ML-DFT (r2SCAN) gives MnFeTe2Se2 in P63mc a bulk resistivity at room temperature of 114 micro-ohm cm.
ML-DFT (r2SCAN) gives Sb4 Sc5 Se2 in C2/m a ΔEf of -1.31 eV atom⁻¹.
ML-HSE06 with spin–orbit coupling gives the In0.8125Ga0.1875As0.5P0.5/In0.0625Al0.4375Ga0.5As0.5Sb0.5 heterojunction on a (110) InP substrate (remark: this method failed a lab check) a conduction band offset of In0.0625Al0.4375Ga0.5As0.5Sb0.5 with respect to In0.8125Ga0.1875As0.5P0.5 of 0.75 eV.
ML-DFT (r2SCAN) predicts that Ni2 O4 Pt1 in Cmmm (at a temperature of 300 K) has a lattice thermal conductivity κ_pure of isotopically pure material of 15.4 W/(m·K).